Be2CON2 in Pmn21
functional: ML-r2SCAN+rVV10 shifted to the HSE06 gap
ideal solar conversion efficiency of a 0.5 micron thick PV cell without phonon-assisted absorption: 0.0 %

Ra3SrSn4S4O4 in Pmmm
functional: ML-r2SCAN+rVV10 shifted to the HSE06 gap
ideal solar conversion efficiency of a 0.5 micron thick PV cell without phonon-assisted absorption: 20.6 %

Al2ZnFeTe3S3 in P1
functional: ML-r2SCAN+rVV10 shifted to the HSE06 gap
ideal solar conversion efficiency of a 0.5 micron thick PV cell without phonon-assisted absorption: 25.2 %

MnScTiO5 in Cc
functional: ML-r2SCAN+U shifted to the HSE06 gap
ideal solar conversion efficiency of a 0.5 micron thick PV cell without phonon-assisted absorption: 3.7 %

LiCaCd(BF4)F4 in I-4m2
functional: ML-r2SCAN shifted to the HSE06 gap
ideal solar conversion efficiency of a 0.5 micron thick PV cell without phonon-assisted absorption: 0.1 %

Ba4Y2Sb3AuO16 in P21/c
functional: ML-r2SCAN shifted to the HSE06 gap
ideal solar conversion efficiency of a 0.5 micron thick PV cell without phonon-assisted absorption: 0.6 %

AcOF in R-3m
functional: ML-r2SCAN shifted to the HSE06 gap
ideal solar conversion efficiency of a 0.5 micron thick PV cell without phonon-assisted absorption: 0.0 %

La2ScTlO6 in C2/m
functional: ML-r2SCAN+U shifted to the HSE06 gap
ideal solar conversion efficiency of a 0.5 micron thick PV cell without phonon-assisted absorption: 0.1 %

C11H11NO3Mo2 in P-1
functional: ML-r2SCAN+rVV10 shifted to the HSE06 gap
ideal solar conversion efficiency of a 0.5 micron thick PV cell without phonon-assisted absorption: 5.1 %

Na2Mo(PO4)2 in P-3
functional: ML-r2SCAN+U shifted to the HSE06 gap
ideal solar conversion efficiency of a 0.5 micron thick PV cell without phonon-assisted absorption: 6.6 %

Ca2Ge in Cc
functional: ML-r2SCAN shifted to the HSE06 gap
ideal solar conversion efficiency of a 0.5 micron thick PV cell without phonon-assisted absorption: 24.6 %

Ba4NI5 in C2/m
functional: ML-r2SCAN+rVV10 shifted to the HSE06 gap
ideal solar conversion efficiency of a 0.5 micron thick PV cell without phonon-assisted absorption: 2.4 %